# ML estimates for materials that may not exist

K3LiBe2H8 [P-3m1]
functional: ML-DFT (r2SCAN)
ΔHf: -0.36 eV/atom

OBi2 in bilayer form
functional: ML-r²SCAN+rVV10
remark: this method failed a lab check
separation work: 0.401 J/m^2

Ni(111) deposited on Ta3N5(011)
functional: ML-r²SCAN+rVV10 with HSE06 band edges
electron Schottky barrier: 0.27 eV

FePIr4 [R32]
functional: ML-DFT (PBEsol)
ΔHf: -0.10 eV/atom

Fr2Ni3Cl8 [R-3m]
functional: ML-r²SCAN+U
mh: 4.9 m0

Al4C3 [R-3m], Be at the Al position (BeAl), under the most favorable growth conditions for the defect
functional: ML-r²SCAN with HSE06 band edges
remark: further charges may be stable
defect formation energy with EF halfway between the VBM and CBM: 0.91 eV

Gd5Ru2O12 [C2/m]
functional: ML-DFT (r2SCAN)
remark: without LO-TO splitting
highest-frequency Γ mode without LO–TO splitting: 715 cm⁻¹

AuAl2 contact to BP(001)
functional: ML-DFT (r2SCAN)
γ_int: 1.28 J/m^2

Li3Ga3Ni5As6O20 [C2/m]
functional: ML-r²SCAN+U
modulus of rigidity (G): 43.9 GPa

Y2ScRh4Ge3 [P-4m2]
functional: ML-PBEsol+SOC
bulk resistivity at room temperature: 69 micro-ohm cm

AlTe [I4/mmm]
functional: ML-DFT (r2SCAN)
ΔHf: -0.22 eV/atom

RaPF7 [Pmn21], (111) facet
functional: ML-r²SCAN+rVV10
specific surface energy: 0.28 J/m^2

Bi2Mg5NiO9 [Aem2], temp. 300 K
functional: ML-r²SCAN+U
kL (no isotope scattering): 6.4 W/m·K

LaGaSe2 [P21/m], temp. 300 K
functional: ML-DFT (r2SCAN)
kL (no isotope scattering): 1.30 W/m·K

ScOSe [Cmce], temperature: 300
functional: ML-DFT (r2SCAN)
isotope-pure κph at room temperature, averaged over directions (BTE, r2SCAN): 4.2 W/m·K

Sr3Ti2O7 [I4/mmm], Nb at the Ti position (NbTi)
functional: ML-hybrid DFT (HSE06)
remark: further charges may be stable
donor level (1+/0) above Ev: 3.49 eV

Hf6Sc6In5B6Rh16 [F-43m]
functional: ML-DFT (r2SCAN)
compression modulus: 175 GPa

CoInCrTe3 [Cmc21]
functional: ML-DFT (r2SCAN)
remark: without LO-TO splitting
highest-frequency Γ mode without LO–TO splitting: 233 cm⁻¹

Cs2NaMnF6 [C2/m], (11-1) facet, from the bulk band edges
functional: ML-r²SCAN+U
ionization energy: 4.68 eV

Zn(0001) on HfO2(001) (tetragonal zirconia structure)
functional: ML-r²SCAN+rVV10 with HSE06 band edges
electron Schottky barrier: 1.29 eV

AlVO4 [I41/amd], Pt at the O position (Pt(O))
functional: ML-hybrid DFT (HSE06)
remark: further charges may be stable
donor level (1+/0) above Ev: 2.85 eV

Na2SnO2 [P-1], (010) facet
functional: ML-r²SCAN+rVV10
specific surface energy: 0.42 J/m^2

Al0.375Ga0.625P0.4375Sb0.5625/InAs0.8125P0.1875 on InP(001)
functional: ML-HSE06+SOC
remark: this method failed a lab check
conduction band offset (InAs0.8125P0.1875 relative to Al0.375Ga0.625P0.4375Sb0.5625): -0.92 eV

Ag3Sb contact to GaN(0001)
functional: ML-r²SCAN with HSE06 band edges
remark: this method failed a lab check
electron Schottky barrier: 0.71 eV

Mo3Ge [Pm-3n]
functional: ML-DFT (r2SCAN)
mean linear CTE at room temperature: 6.4 ppm/°C

Ni3W2Al [Cmmm]
functional: ML-DFT (PBEsol)
ΔHf: -0.18 eV/atom

Cs2RbCdH5 [I4/mcm]
functional: ML-hybrid DFT (HSE06)
electronic dielectric constant: 2.97

AgNa(NO3)2 [R-3]
functional: ML-GW (G0W0@r²SCAN)
predicted bandgap: 5.73 eV

TaMoN(001) (P4/nmm)/NaCl(100) (Fm-3m)
functional: ML-r²SCAN+rVV10 with HSE06 band edges
remark: this method failed a lab check
electron Schottky barrier: 1.10 eV

K2BO2(OH) [Pnma]
functional: ML-GW (G0W0@r²SCAN)
predicted bandgap: 7.14 eV

SrAg5(10-10) (P6/mmm) grown on Ba2ZnO3(001) (C2/c)
functional: ML-r²SCAN+rVV10
remark: this method failed a lab check
interface separation energy: 1.03 J/m^2

YRe [Pm-3m], (221) facet
functional: ML-DFT (r2SCAN)
vacuum work function: 2.96 eV